# Values estimated by a neural network for real and hypothetical materials

Compound  Space group  System  Functional  IP [eV]
AgMgPS<sub>4</sub>  Pna2<sub>1</sub>, no. 33  (100) facet, from the bulk band edges  ML-DFT-r2SCAN  6.38